Estimates, from a fitted model

ML-estimated heat of formation [eV per atom]
R-3m Co6O: -0.26
Co0.94In0.89Mn0.06: -0.05
Nd3Pt4: -1.12
ZrFe: -0.19
V2B: -0.60
K3SbO4: -1.85
KCdI3: -1.10
Gd2Zr: -0.08
RuZn: -0.07
Pd3N: 0.08
ReHO4: -1.43
P4/nmm Sr2TePd: -1.16
AgSbSe2I: -0.24
Ni2Ag9Sb3Se14: -0.19
AuCl5Cu: -0.47
BaCo2: 0.14
K12In4S13: -1.28
ZrTeO5: -2.24
GaSiS3: -0.88
Pca2_1 KClO2F2: -1.08
Rb3AlCu3I9Br3: -0.98
LaO2: -3.27
Si0.97Sn0.03: -0.03
Sr2MgCuSn2: -0.53